Crystal & Space group & Case & Method & Remark & Result \\
\hline
Ba3Al14O24 & Cm & barium antisite on the aluminum site & ML-r2SCAN with HSE06 band edges & further charges may be stable & transition level above valence band (0/-1) 1.86 eV \\
Ta(110)/TaC(110) stack & - & - & ML-r2SCAN+rVV10 & this method failed a lab check & work of separation 5.34 J/m² \\
Ca7Ge6 & P-4m2 & - & ML-r2SCAN & - & bulk modulus 45.4 GPa \\
Ba4SrTiSnPb2O16 & R3 & - & ML-r2SCAN & - & bulk modulus 108 GPa \\
HgTeS3 & P21 & - & ML-r2SCAN+rVV10 & - & mean lattice thermal conductivity with one isotope of each element at 300 K by the Boltzmann equation in r2SCAN 0.65 W/(m K) \\
FeMgF5 & C2/c & neutral vacancy on the fluorine sublattice, F-rich chemical potentials & ML-r2SCAN & - & formation energy 4.07 eV \\
In0.625Al0.375As/In0.875Ga0.125As0.5P0.5 heterostructure (substrate: InP(001)) & - & - & ML-HSE06 with spin–orbit coupling & this method failed a lab check & electron barrier from the first layer into the second -0.27 eV \\
a-Ge27Sb23Se50 & - & - & ML-r2SCAN+rVV10 & a learned potential made the glass & Young's modulus 24.4 GPa \\
BaTb7Nb2P7O34 & P213 & - & ML-HSE06 & 4f levels left out & predicted band gap 5.01 eV \\
Ge & Pnnm & Ge vacancy & ML-HSE06 & further charges may be stable & transition level above valence band (+1/0) 0.08 eV \\
crystalline Pd3Sc on amorphous HfO2 with 4.5 O/nm² between them & - & - & ML-r2SCAN & a learned potential made the glass & unrelaxed work of separation 4.06 J/m² \\
Sr2SiSe4 & P21/c & - & ML-r2SCAN+rVV10 & - & electron effective mass 0.86 m_e \\
monolayer GaTe on NiTe2 & - & - & ML-r2SCAN+rVV10 with HSE06 band edges & this method failed a lab check & electron barrier 0.92 eV \\
SrCu2As2 & P4/nmm & (112) surface & ML-RPBE & - & adsorption energy of O by RPBE 0.41 eV \\
Se13H7F4B & P21 & - & ML-r2SCAN+rVV10 & - & predicted band gap 1.81 eV \\
ZrNb2N2 & P63/mmc & - & ML-r2SCAN & - & predicted band gap 0.00 eV \\
trigonal Pr2O2S(0001)/tetragonal CuGaS2(101) & - & - & ML-r2SCAN+rVV10 & this method failed a lab check & work of separation 0.65 J/m² \\
Sr2InBO5 & Imma & (110)-oriented surface & ML-r2SCAN & - & ionization potential 4.54 eV \\
indium monotelluride & R3m & nitrogen replacing tellurium & ML-HSE06 & further charges may be stable & transition level above valence band (0/-1) 0.06 eV \\
1L-TiS3 contacted by Mo(111) & - & - & ML-r2SCAN+rVV10 & - & unrelaxed work of separation 5.39 J/m² \\
In0.75Ga0.25As/ZnS0.5625Te0.4375 on GaAs(001) & - & - & ML-HSE06 with spin–orbit coupling & this method failed a lab check & electron barrier from the first layer into the second 1.00 eV \\
La2Rh2In & P4/mbm & (310)-oriented surface & ML-r2SCAN & - & work function 3.12 eV \\
monolayer Sb2Te3 on Cd(0001) & - & - & ML-r2SCAN+rVV10 with HSE06 band edges & this method failed a lab check & electron barrier -0.31 eV \\
MgRuAs & Pnma & - & ML-r2SCAN+rVV10 & - & formation energy -0.43 eV/atom \\
Ca3InGa2 & P4/mmm & - & ML-r2SCAN & - & predicted band gap 0.00 eV \\
BaLaSi4N7 & P63mc & (10-11)-oriented surface & ML-r2SCAN & - & ionization potential 3.56 eV \\
AgMgGaS3 & Cm & - & ML-r2SCAN & - & mean lattice thermal conductivity with one isotope of each element at 300 K by the Boltzmann equation in r2SCAN 2.41 W/(m K) \\
BaSnRuO5 & P-1 & (031) surface, from the bulk band edges & ML-r2SCAN & - & ionization potential 4.66 eV \\
Ga5Rh2Au & Pbam & - & ML-r2SCAN & - & formation energy -0.41 eV/atom \\
NaZn4As3 & R-3m & (0001)-oriented surface & ML-r2SCAN & - & ionization potential 2.27 eV \\
Th2Ta2C3 & C2/m & (20-1)-oriented surface & ML-PBEsol & - & work function 2.84 eV \\
CaLaMg4Ga2 & Amm2 & - & ML-r2SCAN & - & plasma frequency 2.91 eV \\